Surrogate-model predictions

Task: estimate the ML-estimated r²SCAN+rVV10 result for SrHg(100) grown on HoRh(110).
Answer: ideal work of separation 1.83 J/m^2

Task: estimate the ML-estimated r²SCAN+rVV10 result for CoSi$_2$(111) grown on CaF$_2$(111) (remark: this method failed a lab check: work of separation).
Answer: ideal work of separation 0.62 J/m^2

Q: What does ML-estimated r²SCAN+rVV10 give for Pnma SrNbO3(010) on P4/mmm FePd(001)?
A: The ideal work of separation is 3.33 J/m^2.

Q: What does ML-estimated r²SCAN+rVV10 give for Nb$_3$Au(110) grown on Mg$_3$Nb$_6$O$_{11}$(11$\bar{2}$0) (remark: this method failed a lab check: work of separation)?
A: The ideal work of separation is 3.07 J/m^2.

Q: What does ML-estimated r²SCAN+rVV10 give for TaSb$_2$(10$\bar{1}$) grown on PrPt$_2$(111)?
A: The ideal work of separation is 2.28 J/m^2.

Q: What does ML-estimated r²SCAN+rVV10 give for Er(0001) grown on BaCl$_2$(001) (remark: this method failed a lab check: work of separation)?
A: The ideal work of separation is 0.71 J/m^2.

Task: estimate the ML-estimated r²SCAN+rVV10 result for Bi(0001) on C(110) (diamond structure) (remark: this method failed its lab check).
Answer: ideal work of separation 1.95 J/m^2

Task: estimate the ML-estimated r²SCAN+rVV10 result for R32 Ni3Se2(01-12) on Fm-3m HfN(100).
Answer: ideal work of separation 1.3 J/m^2

Q: What does ML-estimated r²SCAN+rVV10 give for the Au(111)–MgAl$_2$O$_4$(001) interface (remark: this method failed a lab check: a work of adhesion's change between two substrates)?
A: The ideal work of separation is 0.72 J/m^2.

Q: What does ML-estimated r²SCAN+rVV10 give for Na(110) grown on CuAl$_2$(211)?
A: The ideal work of separation is 1.17 J/m^2.

Q: What does ML-estimated r²SCAN+rVV10 give for SrZnO$_2$(100) grown on Al$_4$C$_3$(0001)?
A: The ideal work of separation is 1.15 J/m^2.

Q: What does ML-estimated r²SCAN+rVV10 give for PtCoO$_2$(01$\bar{1}$2) grown on IrSi(010)?
A: The ideal work of separation is 3.28 J/m^2.

Q: What does ML-estimated r²SCAN+rVV10 give for Fm-3m NbN(100) on Pm-3m Sc3InN(110)?
A: The ideal work of separation is 1.94 J/m^2.

Task: estimate the ML-estimated r²SCAN+rVV10 result for Os(0001) grown on Zr$_5$Al$_3$C(0001).
Answer: ideal work of separation 4.84 J/m^2

Q: What does ML-estimated r²SCAN+rVV10 give for SrAg$_5$(11$\bar{2}$1) grown on Zn$_2$V$_2$O$_7$(110) (remark: this method failed a lab check: work of separation)?
A: The ideal work of separation is 1.13 J/m^2.

Task: estimate the ML-estimated r²SCAN+rVV10 result for Pm-3m LaB6(111) on Fm-3m NiSi2(111).
Answer: ideal work of separation 1.61 J/m^2